Estimates, from a fitted model

# ML-estimated highest phonon frequency [wavenumbers]; ML-estimated bulk modulus [GPa]
beryllium chromium selenide BeCr2Se4 = 460 77
rubidium tin fluoride Rb2SnF6 = 560 23.5
strontium lead fluoride Sr0.25Pb0.75F2 = 330 61
potassium barium neodymium telluride K2BaNd2Te5 = 150 27.2
Pt3NbO5F (space group P21/c) = 790 199
cesium platinum carbide CsPtC2 = 2100 38.9
scandium tantalum oxide ScTaO4 = 850 195
CaGe2P2 = 340 64
hexagonal niobium aluminum nitride Nb4AlN3 (space group P6_3/mmc) = 610 243
Ca4Tl9P5S13 = 500 29.4
LaH2Br = 1200 38.2
BeS4Ga2 = 510 62
sodium barium fluoride NaBaF3 = 340 55
Na8Li6Cr4S23Ge2 = 480 29.9
cadmium beryllium telluride CdBe4Te5 = 500 59
MoSe3Pb2O11 = 920 42.9
Cd2GeS4 = 400 44.4
AgB5O8 = 1600 74
cubic rubidium manganese cadmium chloride Rb6Mn0.4Cd0.6Cl8 (space group Fm-3m) = 200 17.6
GdCr3(SbO3)4 = 770 93
LiHo(WO4)2 = 940 121
Ni2Tl7 intermetallic = 160 43.5
La2Mn0.6Zn0.4NiO6Pb0.1 = 660 155
Rb3PS3 = 500 16.5
ErWRu2 intermetallic = 230 208
calcium strontium molybdenum sulfide CaSr2MoS6 = 450 47.6
Ca3SmInS6 = 350 59
Mg2As1.16P0.84O7 = 1200 109
cubic strontium molybdenum oxide Sr2Mo2O7 (space group Fd-3m) = 790 136
strontium platinum selenide Sr3Pt2Se7 = 220 44.4
strontium magnesium manganese oxide Sr4MgMn2O12 = 820 96
barium sodium tantalum oxide Ba3NaTaO6 = 730 85